crystal  space group  system  theory  remark  result
TeS5  C2  -  ML-r2SCAN and r2SCAN+rVV10  -  ε(0) 8.3
interface of indium phosphide with aluminum arsenide, pseudomorphic on InP(110)  -  -  ML-HSE06+SOC  this method failed a lab check  valence band lineup (InP measured from AlAs) -0.06 eV
amorphous Si18.8Ti13.9Ga2.1O58.7N6.5  -  -  an ML model of a learned potential  -  ρ_mass 3.00 g cm⁻³
YWN3 (yttrium tungsten nitride)  P21/m  -  ML-r²SCAN  -  high-frequency relative permittivity 6.79
amorphous Si58Fe22P14Ta6 oxide  -  -  ML-r2SCAN+rVV10  a learned potential made the glass  energy of formation from the elements -2.74 eV atom⁻¹
CuHf on amorphous HfO2 with 7 O/nm² between them  -  -  ML-r²SCAN  a learned potential made the glass  unrelaxed interfacial separation energy per unit area 3.88 J/m^2
MoSnO4  P-1  interstitial Mo  ML-HSE06  further charges may be stable  trap level E_t − E_v (1+/0) 1.57 eV
La4NbNi5Sn5  P-3m1  -  ML-r²SCAN  -  Drude plasma energy ħΩ_p 1.92 eV
Rb2Zn3S4  Ibam  -  ML-r²SCAN  -  average lattice thermal conductivity κ_L at 300 K without isotope scattering (Boltzmann transport equation, r2SCAN) 1.46 W/(m·K)
FeTiO4 (iron titanium oxide)  I-4  -  ML-HSE06  -  predicted band gap E_g 2.15 eV
ordered Ca2AuBr0.25Cl0.75O2  P1  neutral oxygen monovacancy (V_O), oxygen-rich environment  ML-r2SCAN+rVV10  -  E_f 3.56 eV
Ti4Sc9Al3  P4/mmm  -  ML-r²SCAN  -  G 44.9 GPa
hexagonal nickel arsenide (10-10) on a tin ditelluride (100) [I-42d] substrate  -  -  ML-r2SCAN+rVV10  this method failed a lab check  interfacial work of separation 0.54 J/m^2
Sr6WO8 (strontium tungsten oxide)  I4/mmm  (101) surface, from the bulk band edges  ML-r2SCAN+U  -  ionization potential (IP) 2.45 eV
GaLi  Pm-3m  -  ML-r²SCAN  -  electrical resistivity at 300 K 13.7 μΩ-cm
crystalline Nb3Ir on amorphous HfO2  -  -  ML-r²SCAN  a learned potential made the glass  unrelaxed interfacial separation energy per unit area 3.31 J/m^2
HfTi2Se4 (hafnium titanium selenide)  C2/m  -  ML-r²SCAN  -  predicted band gap E_g 0.00 eV
niobium(110)/hafnium germanate (001)  -  -  ML-r2SCAN+rVV10 with HSE06 band edges  -  n-type Schottky barrier 1.83 eV
a-SiO2/(Sr,Te)O_x/a-HfO2 (Sr:Te = 75:25 in the interlayer)  -  -  ML-r²SCAN  a learned potential made the glass; this method failed a lab check; the HfO2 is largely crystalline  threshold voltage shift -1.024 V
EuFeO3  Pnma  (101) surface  ML-r2SCAN+U  -  ionization potential (IP) 5.25 eV
ordered Hf0.5Ti1.5Ga  Pmc21  -  ML-r²SCAN  -  K_0 120 GPa
interface of Ga0.5625Al0.4375As with gallium arsenide, pseudomorphic on InP(001)  -  -  ML-HSE06+SOC  this method failed a lab check  conduction band lineup (GaAs measured from Al0.4375Ga0.5625As) -0.41 eV
YScS2  R-3m  -  ML-r2SCAN+rVV10  -  K_0 106 GPa
orthorhombic perovskite sodium magnesium fluoride (010)/ferroelectric orthorhombic hafnium oxide (110) heterojunction, coincidence cell 2  -  -  ML-r2SCAN+rVV10 with HSE06 band edges  -  valence band lineup (NaMgF3 measured from HfO2) -2.81 eV